1. ZnIn₂Te₂Se₂ (space group P1), at 300 kelvin: ML-r2SCAN+rVV10 phonon thermal conductivity κph in grains of size 100 nm 2.39 W m-1 K-1
2. Sr₅TeS₄ (space group C2/m), at 300 kelvin: ML-r2SCAN+rVV10 phonon thermal conductivity κph in grains of size 100 nm 3.14 W m-1 K-1
3. Al₃Si₂GeTe₂ (space group Cc), at 300 kelvin: ML-r2SCAN+rVV10 phonon thermal conductivity κph in grains of size 100 nm 5.4 W m-1 K-1
4. Mn₂TaO₄ (space group C2/c), at 300 kelvin: ML-r2SCAN+U phonon thermal conductivity κph in grains of size 100 nm 3.24 W m-1 K-1
5. LaGdO₂(CN₂) (space group R3), at 300 kelvin: ML-r2SCAN phonon thermal conductivity κph in grains of size 100 nm 2.62 W m-1 K-1
6. CaMnSn₂O₆ (space group C2/c), at 300 kelvin: ML-r2SCAN+U phonon thermal conductivity κph in grains of size 100 nm 3.04 W m-1 K-1
7. U₂ZrO₅ (space group Pnma), at 300 kelvin: ML-r2SCAN phonon thermal conductivity κph in grains of size 100 nm 3.08 W m-1 K-1
8. Sr₆Te₃Se₂S (space group Pbam), at 300 kelvin: ML-r2SCAN+rVV10 phonon thermal conductivity κph in grains of size 100 nm 2.95 W m-1 K-1
9. Sc2HfS5 (space group Pnma), at 300 K: ML-r2SCAN phonon thermal conductivity κph in grains of size 100 nm 2.00 W m-1 K-1
10. CoCa2F6 (space group I4/mmm), at 300 K: ML-r2SCAN phonon thermal conductivity κph in grains of size 100 nm 3.40 W m-1 K-1
11. ZnSc(AsO₄)₂ (space group P2₁/m), at 300 kelvin: ML-r2SCAN+U phonon thermal conductivity κph in grains of size 100 nm 2.29 W m-1 K-1
12. GaAl₂P₃ (space group Cc), at 300 kelvin: ML-r2SCAN phonon thermal conductivity κph in grains of size 100 nm 11.5 W m-1 K-1
13. LiScAlOsS₂O₄ (space group P4₂mc), at 300 kelvin: ML-r2SCAN phonon thermal conductivity κph in grains of size 100 nm 5.7 W m-1 K-1
14. NdAl₃O₆ (space group C2/c), at 300 kelvin: ML-r2SCAN phonon thermal conductivity κph in grains of size 100 nm 4.02 W m-1 K-1
15. Al4Zn3Te6S2O (space group Cc), at 300 K: ML-r2SCAN phonon thermal conductivity κph in grains of size 100 nm 2.13 W m-1 K-1
16. Ag₂NaAlF₆ (space group R3̄m), at 300 kelvin: ML-r2SCAN phonon thermal conductivity κph in grains of size 100 nm 1.11 W m-1 K-1
17. Ca₂Fe₃O₃S₂ (space group Pbam), at 300 kelvin: ML-r2SCAN phonon thermal conductivity κph in grains of size 100 nm 1.83 W m-1 K-1
18. huntite-type LaFe₃(BO₃)₄, at 300 kelvin: ML-r2SCAN+U phonon thermal conductivity κph in grains of size 100 nm 3.33 W m-1 K-1
19. SrTi₄O₉ (space group P321), at 300 kelvin: ML-r2SCAN phonon thermal conductivity κph in grains of size 100 nm 1.68 W m-1 K-1
20. LiInO₂ (space group Pnma), at 300 kelvin: ML-r2SCAN phonon thermal conductivity κph in grains of size 100 nm 5.1 W m-1 K-1
21. Ba₄Sr₉Ca₃O₁₆ (space group Cmcm), at 300 kelvin: ML-r2SCAN phonon thermal conductivity κph in grains of size 100 nm 1.79 W m-1 K-1
22. YMnFeO₅ (space group P1̄), at 300 kelvin: ML-r2SCAN+U phonon thermal conductivity κph in grains of size 100 nm 4.16 W m-1 K-1
23. RbScSeO (space group R3m), at 300 kelvin: ML-r2SCAN+rVV10 phonon thermal conductivity κph in grains of size 100 nm 3.26 W m-1 K-1
24. BaMn3(As2O7)2 (space group P21/c), at 300 K: ML-r2SCAN+U phonon thermal conductivity κph in grains of size 100 nm 1.53 W m-1 K-1
25. AlInF6 (space group R-3), at 300 K: ML-r2SCAN phonon thermal conductivity κph in grains of size 100 nm 5.0 W m-1 K-1
26. BeSbAsO₆ (space group P312), at 300 kelvin: ML-r2SCAN phonon thermal conductivity κph in grains of size 100 nm 13.6 W m-1 K-1
27. huntite-type ErAl₃(BO₃)₄, at 300 kelvin: ML-r2SCAN phonon thermal conductivity κph in grains of size 100 nm 7.0 W m-1 K-1
28. Gd3SnAlS7 (space group P63), at 300 K: ML-r2SCAN phonon thermal conductivity κph in grains of size 100 nm 0.72 W m-1 K-1
29. LaPdSb (space group F4̄3m), at 300 kelvin: ML-r2SCAN+rVV10 phonon thermal conductivity κph in grains of size 100 nm 2.00 W m-1 K-1
30. Ag₂InFeTe₄ (space group I4̄), at 300 kelvin: ML-r2SCAN+rVV10 phonon thermal conductivity κph in grains of size 100 nm 0.75 W m-1 K-1
31. K2Ag2ThS4 (space group P-42m), at 300 K: ML-r2SCAN+rVV10 phonon thermal conductivity κph in grains of size 100 nm 0.79 W m-1 K-1
32. Y₁₂BiTa₃O₂₈ (space group P2), at 300 kelvin: ML-r2SCAN phonon thermal conductivity κph in grains of size 100 nm 2.25 W m-1 K-1